formula & theory & Schottky barrier height for electrons [eV] \\
\hline
Pt(001) on NaCl(110) (rock salt structure) & ML-r²SCAN+rVV10 with HSE06 band edges & 3.14 \\
TiO$_2$(101) (rutile type) with a Pt(111) overlayer & ML-r²SCAN+rVV10 with HSE06 band edges & 0.93 \\
rhombohedral trifluoride-type AlF$_3$(11−20) with a Pb(111) overlayer & ML-r²SCAN+rVV10 with HSE06 band edges & 1.10 \\
ZrO$_2$(100) (polar orthorhombic hafnia type) with an Y(0001) overlayer & ML-r²SCAN+rVV10 with HSE06 band edges & 0.98 \\